Machine-learning estimates, not calculations

- 4H-silicon carbide, Ge$_{\mathrm{Si}}$-Au$_{\mathrm{C}}$ associate: surrogate hybrid DFT (HSE06) E$_{b}$ (> 0 is attractive) for (Au$_{\mathrm{C}}$-Ge$_{\mathrm{Si}}$)$^{-3}$ from Au$_{\mathrm{C}}^{-3}$ + Ge$_{\mathrm{Si}}^{0}$ -0.02 eV
- hexagonal lanthana (space group P$\bar{3}$m1), Cl$_{\mathrm{i}}$-Fe$_{\mathrm{La}}$ associate: ML-estimated hybrid DFT (HSE06) E$_{b}$ (> 0 is attractive) for Fermi level in the middle of the gap 0.97 eV
- CuAu-type InGaAs$_{2}$, Li$_{\mathrm{i}}$-V$_{\mathrm{In}}$ associate, alloy in an ordered configuration: surrogate hybrid DFT (HSE06) E$_{b}$ (> 0 is attractive) for neutral pair from neutral constituents 1.17 eV
- monoclinic hafnia (space group P2$_{1}$/c), W$_{\mathrm{Hf}}$-Li$_{\mathrm{Hf}}$ associate: ML-predicted hybrid DFT (HSE06) E$_{b}$ (> 0 is attractive) for (Li$_{\mathrm{Hf}}$-W$_{\mathrm{Hf}}$)$^{-4}$ from Li$_{\mathrm{Hf}}^{-3}$ + W$_{\mathrm{Hf}}^{-1}$ -0.54 eV
- rhombohedral LaAlO3 (space group R-3c), Cd on Al's site next to Fe on La's site: ML-estimated hybrid DFT (HSE06) E$_{b}$ (> 0 is attractive) for (Cd$_{\mathrm{Al}}$-Fe$_{\mathrm{La}}$)$^{+1}$ from Cd$_{\mathrm{Al}}^{0}$ + Fe$_{\mathrm{La}}^{+1}$ 0.7 eV
- zinc-blende gallium(III) arsenide (space group F$\bar{4}$3m), Se$_{\mathrm{As}}$-Na$_{\mathrm{Ga}}$ associate: surrogate hybrid DFT (HSE06) E$_{b}$ (> 0 is attractive) for (Na$_{\mathrm{Ga}}$-Se$_{\mathrm{As}}$)$^{-1}$ from Na$_{\mathrm{Ga}}^{-2}$ + Se$_{\mathrm{As}}^{+1}$ 1.08 eV
- hexagonal gallium(III) nitride, Cu$_{\mathrm{i}}$-V$_{\mathrm{Ga}}$ associate: surrogate hybrid DFT (HSE06) E$_{b}$ (> 0 is attractive) for (V$_{\mathrm{Ga}}$-Cu$_{\mathrm{i}}$)$^{+1}$ from V$_{\mathrm{Ga}}^{0}$ + Cu$_{\mathrm{i}}^{+1}$ 2.72 eV
- wurtzite aluminum nitride, Ti$_{\mathrm{Al}}$-Ag$_{\mathrm{Al}}$ associate: ML-estimated hybrid DFT (HSE06) E$_{b}$ (> 0 is attractive) for (Ag$_{\mathrm{Al}}$-Ti$_{\mathrm{Al}}$)$^{+1}$ from Ag$_{\mathrm{Al}}^{0}$ + Ti$_{\mathrm{Al}}^{+1}$ 0.3 eV
- diamond cubic silicon, Na$_{\mathrm{i}}$-Cu$_{\mathrm{i}}$ associate: surrogate hybrid DFT (HSE06) E$_{b}$ (> 0 is attractive) for neutral pair from neutral constituents 0.37 eV
- α-Al2O3 (space group R-3c), Ag on Al's site next to Ga on Al's site: ML-estimated hybrid DFT (HSE06) E$_{b}$ (> 0 is attractive) for neutral pair from neutral constituents 0.12 eV
- zinc-blende gallium antimonide (space group F$\bar{4}$3m), V$_{\mathrm{Ga}}$-Sn$_{\mathrm{Ga}}$ associate: ML-estimated hybrid DFT (HSE06) E$_{b}$ (> 0 is attractive) for neutral pair from neutral constituents 1.03 eV
- 2H-molybdenum disulphide, Cl$_{\mathrm{i}}$-Be$_{\mathrm{i}}$ associate: estimated hybrid DFT (HSE06) E$_{b}$ (> 0 is attractive) for (Be$_{\mathrm{i}}$-Cl$_{\mathrm{i}}$)$^{+3}$ from Be$_{\mathrm{i}}^{+2}$ + Cl$_{\mathrm{i}}^{+1}$ -0.36 eV